Machine-learning estimates, not calculations

| Formula | Method | W_sep [J/m2] |
|---|---|---|
| cubic CdTe(100)/orthorhombic Ca3SiO(100) interface | surrogate r2SCAN+rVV10 | 1.26 |
| orthorhombic SrSi6N8(100)/tetragonal MgSb2O6(100) interface | surrogate r2SCAN+rVV10 | 3.36 |